Estimated by a model fitted to DFT

Task: estimate the surrogate DFT-HSE06 result for Mo on Si's site next to interstitial H in diamond cubic Si in Fd-3m.
Answer: pairing energy for Mo_Si^• + H_i′ → (Mo_Si–H_i)^× (> 0 is attractive) 1.53 eV

Task: estimate the ML-estimated DFT-HSE06 result for F on Sb's site next to interstitial H in zinc-blende GaSb in F-43m (remark: shallow levels aren't counted).
Answer: transition level ε(+/−) measured from the VBM 0.53 eV

Q: What does ML-estimated DFT-HSE06 give for the silicon–vacancy pair moving on the oxygen sublattice in Al2O3 in R-3c, rhombohedral (corundum, neutral)?
A: The migration barrier is 3.62 eV.

Q: What does estimated DFT-HSE06 give for Na on Si's site next to Sn on Hf's site in HfSiO4 in I41/amd?
A: The pairing energy for Na_Si′′′ + Sn_Hf′′ → (Na_Si–Sn_Hf)′′′′′ (> 0 is attractive) is -1.53 eV.

Task: estimate the estimated DFT-HSE06 result for V_O-F_i in low quartz (SiO2) (remark: shallow levels aren't counted).
Answer: transition level ε(+/−) measured from the VBM 4.61 eV

Q: What does surrogate DFT-HSE06 give for Y_La-Li_i in A-La2O3 (remark: shallow levels aren't counted)?
A: The transition level ε(0/−) measured from the VBM is 5.06 eV.

Task: estimate the ML-DFT-HSE06 result for Ta_Hf-Ti_Hf in monoclinic HfO2 in P21/c, monoclinic (remark: shallow levels aren't counted).
Answer: transition level ε(2+/+) measured from the VBM 0.11 eV

Task: estimate the ML-DFT-HSE06 result for C_Si-Re_Si in β-Si3N4 in P63/m, hexagonal (remark: shallow levels aren't counted).
Answer: transition level ε(0/−) measured from the VBM 3.61 eV